Machine-learning estimates, not calculations

[ML-predicted r2SCAN+rVV10] P4/mbm V3B2(100) grown on P-4m2 AlInAs2(100) [zincblende (110)] (remark: this method failed a lab check: work of separation): work of separation = 3.21 J m-2
[ML-predicted r2SCAN+rVV10] Fddd SrN6(011) grown on R-3m RbTbS2(10-14): work of separation = 0.32 J m-2